Machine-learning estimates, not calculations

When I41/amd YSi2(001) on Fm-3m Pt(110) is calculated with ML-r²SCAN+rVV10, the ideal work of separation is 5.03 J/m^2.
We ran ML-r²SCAN+rVV10 on Cmcm nickel monoboride (111) deposited on I4₁/a SrAu₂O₄(100) (remark: this method failed a lab check: work of separation) and found that its ideal work of separation is 3.15 J/m^2.
When I-4 Zr₃Te(110) deposited on R3m nickel(II) sulfide (02-21) is calculated with ML-r²SCAN+rVV10, the ideal work of separation is 4.49 J/m^2.
When R-3m PtTe(0001) deposited on Pmn2₁ Cu₂CdSiSe₄(010) is calculated with ML-r²SCAN+rVV10 (remark: this method failed a lab check: work of separation), the ideal work of separation is 0.45 J/m^2.
We ran ML-r²SCAN+rVV10 on Pbam Y₄C₅(110) deposited on P-3m1 titanium ditelluride (0001) and found that its ideal work of separation is 1.2 J/m^2.
We ran ML-r²SCAN+rVV10 on Pm-3n Nb₃Au(111) deposited on P-3m1 CaCd₂Sb₂(0001) (remark: this method failed a lab check: work of separation) and found that its ideal work of separation is 2.12 J/m^2.
We ran ML-r²SCAN+rVV10 on P6₃/mmc Ti₂AlC(0001) deposited on P6₃/mmc hafnium(10-10) and found that its ideal work of separation is 3.92 J/m^2.
When P6/mmm scandium diboride (11-20) deposited on Cmcm indium phosphate (011) is calculated with ML-r²SCAN+rVV10 (remark: this method failed a lab check: work of separation), the ideal work of separation is 1.86 J/m^2.
We ran ML-r²SCAN+rVV10 on Fm-3m lanthanum antimonide (100) deposited on Fd-3m ScNi₂(100) and found that its ideal work of separation is 2.4 J/m^2.
We ran ML-r²SCAN+rVV10 on Fm-3m Pt(111) on R-3 MgTiO3(01-12) (remark: this method failed a lab check: work of separation) and found that its ideal work of separation is 1.64 J/m^2.
When P6₃/mmc scandium monotelluride (10-11) deposited on Cmcm chromium monoboride (010) is calculated with ML-r²SCAN+rVV10, the ideal work of separation is 3.21 J/m^2.
We ran ML-r²SCAN+rVV10 on P4₁2₁2 Ti₅Si₄(101) deposited on Ibam Ba₂ZnAs₂(010) (remark: this method failed a lab check: work of separation) and found that its ideal work of separation is 1.22 J/m^2.